Compound, Symmetry, Theory, Static dielectric constant κ
tetragonal AsCrFeO6, No. 102, ML-r²SCAN+U and HSE06, 18
rhombohedral Cl6Rb4Zn, No. 167, ML-r²SCAN and r²SCAN+rVV10, 5.9
triclinic Ga2Li2S3Te, No. 2, ML-r²SCAN and r²SCAN+rVV10, 8
rhombohedral CuO3Ta, No. 167, ML-r²SCAN and r²SCAN+rVV10, 89